Learned estimates of DFT results (not calculations)

crystal & symmetry & functional & estimated energy band gap [eV] \\
\hline
monoclinic Zr$_2$Sn$_7$Pt$_7$O$_8$ (zirconium tin platinum oxide) & P2$_1$/c & ML-r²SCAN+rVV10 & 0.0 \\